| Formula | Space group | System | Functional | Diffusion energy barrier [eV] |
|---|---|---|---|---|
| Ga2 Ti1 | Cmcm | migration of the Ga interstitial, path: the easiest | ML-r2SCAN on a learned potential's paths | 0.27 |
| Au2 Hg1 S1 Se3 Sn1 | Cm | migration of the Au interstitial, ion charge: 1, path: the easiest | ML-HSE06 on a learned potential's paths | 0.32 |
| BeTe | F-43m | Te migration by the vacancy mechanism, charge: -2, path: the easiest | ML-HSE06 on a learned potential's paths | 2.37 |
| Cu1 Hg1 O4 Ra2 | P4/mmm | migration of the O interstitial, ion charge: -2, path: the easiest | ML-HSE06 on a learned potential's paths | 1.03 |
| Am1 Ba3 O9 Sc2 | P-3m1 | V_{Ba} migration, ion charge: 3, path: the easiest | ML-HSE06 on a learned potential's paths | 3.04 |
| Ba1 O11 Sb4 | P6322 | V_{O} migration, ion charge: -2, path: the easiest | ML-HSE06 on a learned potential's paths | 0.99 |
| Al15 As32 Ga16 In1 | I-42m | migration of the In interstitial, ion charge: 3, path: the easiest | ML-HSE06 on a learned potential's paths | 0.84 |
| Ta3Pb4 | C2/m | Pb migration by the vacancy mechanism, path: the easiest | ML-r2SCAN+rVV10 on a learned potential's paths | 0.66 |
| Ta3Au2 | I4/mmm | Ta migration by the interstitial mechanism, path: the easiest | ML-r2SCAN on a learned potential's paths | 0.36 |
| As4 Ge2 Sn1 | P-42m | V_{Ge} migration, ion charge: 3, path: the easiest | ML-HSE06 on a learned potential's paths | 1.18 |
| Cr1 Sn3 Ta9 V3 | R3m | migration of the vanadium interstitial, path: the easiest | ML-r2SCAN on a learned potential's paths | 0.53 |
| C10H10O3 | P-1 | V_{C} migration, ion charge: 2, path: the easiest | ML-HSE06 on a learned potential's paths | 0.95 |
| Na2 Np1 O7 Te1 | P422 | V_{Np} migration, ion charge: 3, path: the easiest | ML-r2SCAN on a learned potential's paths | 2.85 |
| Y2Zn | Pnma | Y migration by the vacancy mechanism, path: the easiest | ML-r2SCAN on a learned potential's paths | 0.58 |
| Cd1 Mg2 Se3 | Fdd2 | V_{Mg} migration, ion charge: 2, path: the easiest | ML-r2SCAN on a learned potential's paths | 0.78 |
| Al2 Pd2 Zn3 | C2/m | migration of the Pd interstitial, path: the easiest | ML-r2SCAN on a learned potential's paths | 0.64 |
| Hf1 O3 Zn1 | R3c | migration of the Zn interstitial, ion charge: 2, path: the easiest | ML-r2SCAN on a learned potential's paths | 1.09 |
| O9 Si4 Sr1 | P-6c2 | V_{Sr} migration, ion charge: 2, path: the easiest | ML-HSE06 on a learned potential's paths | 2.16 |
| Al2 B2 Ba1 O7 | R-3c | migration of the Ba interstitial, ion charge: 2, path: the easiest | ML-r2SCAN on a learned potential's paths | 1.38 |
| Ge1 S6 Sr3 | R-3 | V_{Sr} migration, ion charge: 2, path: the easiest | ML-HSE06 on a learned potential's paths | 0.75 |
| Ga3 Lu1 O6 | P21/c | V_{Ga} migration, ion charge: 2, path: the easiest | ML-HSE06 on a learned potential's paths | 1.40 |
| V7B16 | Cmcm | B migration by the interstitial mechanism, path: the easiest | ML-r2SCAN on a learned potential's paths | 1.04 |
| Sr4ZrGe3O12 | I4mm | Sr migration by the vacancy mechanism, charge: 2, path: the easiest | ML-r2SCAN on a learned potential's paths | 3.83 |
| O8 Pb2 Sn3 | C2/m | migration of the Pb interstitial, ion charge: 2, path: the easiest | ML-HSE06 on a learned potential's paths | 0.45 |